# Surrogate-model predictions for materials that may not exist (not calculations)

| Compound | Theory | Remark | Result |
|---|---|---|---|
| KTa$_x$Nb$_{1-x}$O$_3$ (x = 0.25)/YInO$_3$ interface grown on LaScO$_3$(001) | an ML model of a dielectric-dependent hybrid + spin-orbit coupling | this method failed a lab check | conduction band discontinuity ΔE$_c$ (positive if higher in YInO$_3$) 1.7 eV |
| TiRu(100) on top of Rb$_2$S$_3$(110) | ML-r2SCAN+rVV10 with HSE06 band edges | this method failed a lab check | E$_c$ − E$_F$ at the interface 1.7 eV |